Estimates, from a fitted model

For each compound: ML-estimated a lattice parameter [Å]; ML-estimated shear modulus [GPa]; ML-estimated modulus of compression [GPa]
ErNi3B (No. 221), 4.016 73 160
MgB1.58C0.42 (P6/mmm), 3.268 123 140
Al2Pd3 (No. 225), 5.758 54 170
LaRh3Si (No. 221), 4.385 53 140
K4CaCl6 (No. 167), 10.25 10.1 19
InGe2Br2 (No. 127), 7.79 11.7 23
SrAu3 (No. 221), 5.225 26.3 80
Ti2Br2O (No. 164), 3.861 21.8 33
Rb2W3SeO12 (P31c), 7.41 24.4 49
Co4O7SrY (P63mc), 6.61 42.2 120
Ni2B2AsH3F18 (No. 194), 8.08 13.2 22
SrCuGa3 (No. 107), 4.348 36.7 63
Ta3Os2 (No. 139), 3.911 124 290
SmCr3B (Pm-3m), 4.297 74 140
CsTlCl4 (I41/a), 7.96 4.32 10
FFeLiTe (No. 129), 3.896 22.1 44
CaPd3Si7 (R-3c), 8.69 56 130
Heusler MnCu2Sb, 6.132 26.5 90
Ba2Nd0.86Mn0.14MoO6 (I4/m), 6.54 57 130
Ca0.87Mg0.13Sb2O4 (P42/mbc), 9.37 19.9 42
MnAgAs (No. 216), 5.395 27.3 68
Cu8Ge5C4N8O16 (No. 131), 7.41 14.5 28
ErCu6.79Ga5.21 (No. 139), 7.32 52 110
GdAg3 (No. 221), 4.926 23.8 75